strontium hydride (011)/barium hexafluorogermanate (11$\bar{2}$0) heterojunction
functional: ML-r2SCAN+rVV10 with HSE06 band edges
valence band lineup (SrH$_2$ measured from BaGeF$_6$): 5.10 eV

NO$_2$ (space group I4$_1$/a, tetragonal), (0 0 1) facet, from the bulk band edges
functional: ML-HSE06 hybrid DFT
IP: 8.43 eV

Ag$_2$CdSiTeSe$_3$ (space group Cm, monoclinic), O replacing Te (O$_\text{Te}$)
functional: ML-HSE06 hybrid DFT
remark: further charges may be stable
(0/−) defect level above the top of the valence band: 1.26 eV

amorphous Ag84Sr16 oxide
functional: ML-r2SCAN meta-GGA
remark: a learned potential made the glass
static dielectric constant ε$_0$: 16.5

Rh$_3$Zn/silica
functional: ML-r2SCAN meta-GGA
remark: a learned potential made the glass
W$_{sep}$ (unrelaxed): 0.51 J/m²

junction between gallium antimonide and In$_{0.3125}$Al$_{0.125}$Ga$_{0.5625}$As$_{0.5}$Sb$_{0.5}$, (110) orientation, at the in-plane lattice constant of GaAs
functional: ML-HSE06 with spin–orbit coupling
remark: this method failed a lab check
valence band lineup (GaSb measured from In$_{0.3125}$Al$_{0.125}$Ga$_{0.5625}$As$_{0.5}$Sb$_{0.5}$): 0.42 eV

Bi$_3$W/hafnium oxide
functional: ML-r2SCAN meta-GGA
remark: a learned potential made the glass; this method failed a lab check
effective work function: 4.34 eV

Na$_2$AgAlP$_2$ (space group Cmce, orthorhombic)
functional: ML-r2SCAN+rVV10
formation enthalpy: -0.54 eV atom⁻¹

a-Zn$_{21.1}$Ge$_{8.4}$W$_{6.1}$Si$_{2.7}$O$_{61.7}$
functional: ML-r2SCAN with HSE06's shift
remark: a learned potential made the glass; this method failed a lab check
estimated Tauc-plot optical bandgap: 4.04 eV

Pd$_4$Se$_6$SO (space group P3m1, trigonal), sulfur–selenium anti-site defect pair, charge: 0
functional: ML-r2SCAN+rVV10
site-exchange energy for two neighboring atoms: -0.10 eV

BaYCuTe$_3$ (space group Cmcm, orthorhombic), C replacing Te (C$_\text{Te}$)
functional: ML-r2SCAN+rVV10 with HSE06 band edges
remark: further charges may be stable
(0/−) defect level above the top of the valence band: 0.21 eV

BaMn(SO$_4$)$_2$ (space group R$\bar{3}$, rhombohedral), (10$\bar{1}$4) facet, from the bulk band edges
functional: ML-r2SCAN+U
IP: 6.94 eV

tungsten (110) on TaN-terminated ε-Fe2N-structured ditantalum nitride (11$\bar{2}$1)
functional: ML-r2SCAN+rVV10
remark: this method failed a lab check
work of separation: 4.92 J/m²

ThCu$_4$Zn$_2$ (space group I4/mmm, tetragonal), (1 1 2) facet
functional: ML-r2SCAN meta-GGA
work function: 3.77 eV

Rb2LiInAs2 (space group Ibam), temperature: 300
functional: ML-r2SCAN+rVV10
direction-averaged phonon thermal conductivity of the isotopically pure crystal at 300 K from the Boltzmann transport equation with r2SCAN: 1.86 W/(m K)

Ca$_2$Al$_3$ (space group Immm, orthorhombic)
functional: ML-r2SCAN meta-GGA
bulk elastic modulus: 47.1 GPa